Output of a DFT surrogate for known or invented materials (not simulated directly).

## hexagonal Ba5Ga3 (P6_3/mcm, no. 193)
ML-r2SCAN results
orientation-averaged linear expansion coefficient α(300 K): 20.3 ppm/K

## trigonal FeBaZn (P3m1, no. 156)
ML-r2SCAN, quasi-harmonic to first order results
r²SCAN orientation-averaged coefficient of linear thermal expansion at 300 K: 17.4 ppm/K

## cubic SrZr14Rh2O33 (Fm-3m, no. 225)
ML-r2SCAN, quasi-harmonic to first order results
r²SCAN orientation-averaged coefficient of linear thermal expansion at 300 K: 8.8 ppm/K

## Y16InSi11 (P-4)
ML-r2SCAN, quasi-harmonic to first order results
r²SCAN orientation-averaged coefficient of linear thermal expansion at 300 K: 10.1 ppm/K

## cubic YRhIrIn (F-43m, no. 216)
ML-r2SCAN results
orientation-averaged linear expansion coefficient α(300 K): 10.2 ppm/K

## UMo (Pm-3m)
ML-r2SCAN, quasi-harmonic to first order results
r²SCAN orientation-averaged coefficient of linear thermal expansion at 300 K: 7.9 ppm/K

## orthorhombic CuPt2 (Immm, no. 71)
ML-r2SCAN, quasi-harmonic to first order results
r²SCAN orientation-averaged coefficient of linear thermal expansion at 300 K: 10.7 ppm/K

## monoclinic Y2TiO5 (P2_1/c, no. 14)
ML-r2SCAN, quasi-harmonic to first order results
r²SCAN orientation-averaged coefficient of linear thermal expansion at 300 K: 6.3 ppm/K

## trigonal TaV2C (P-3m1, no. 164)
ML-r2SCAN, quasi-harmonic to first order results
r²SCAN orientation-averaged coefficient of linear thermal expansion at 300 K: 5.5 ppm/K

## trigonal KZn6GaIr2 (P-3m1, no. 164)
ML-r2SCAN, quasi-harmonic to first order results
r²SCAN orientation-averaged coefficient of linear thermal expansion at 300 K: 15.9 ppm/K

## rhombohedral Ba3Zn(WSb)3 (R-3c, no. 167)
ML-r2SCAN results
orientation-averaged linear expansion coefficient α(300 K): 11.7 ppm/K

## monoclinic Mg8NiIr2 (C2/m, no. 12)
ML-r2SCAN, quasi-harmonic to first order results
r²SCAN orientation-averaged coefficient of linear thermal expansion at 300 K: 14.1 ppm/K